Q: What does ML-r2SCAN+rVV10 give for monolayer PdSe2 on PtTe?
A: The rigid work of separation is 0.32 J m⁻².

Task: estimate the ML-DFT (r2SCAN) result for GaAl2P3 (Imm2) (temperature: 300).
Answer: directionally averaged lattice thermal conductivity κ_l at 300 K for a monoisotopic composition (Peierls–Boltzmann equation, r2SCAN) 47 W/m-K